Estimates for ideal, clean interfaces

Within surrogate r2SCAN+rVV10, a film of TiS2(0001) (P-3m1) on CdSnAs2(110) (I-42d) is found to have a W_sep of 0.33 J m⁻².
a film of GaP(100) (F-43m) on NaMgF3(010) (Pnma) was studied in surrogate r2SCAN+rVV10, where its W_sep equals 0.79 J m⁻².